Machine-learning estimates (not calculations).

ML-r2SCAN gives NaP<sub>3</sub>O<sub>9</sub> (space group C222<sub>1</sub>) a m<sub>h</sub> of 8.3 m₀. ML-r2SCAN+rVV10 predicts that Ba<sub>8</sub>Bi<sub>3</sub>Sb<sub>2</sub>Au (space group I-4) has a m<sub>h</sub> of 1.20 m₀.